Q: What does ML-DFT-r2SCAN give for the Al₂O₃/TcRe interface (remark: a learned potential made the glass)?
A: The work of adhesion W_ad for rigid separation is 2.20 J/m2.

Q: What does ML-DFT-r2SCAN give for V in Ru at 450 K?
A: The grain boundary segregation free energy is -0.18 eV.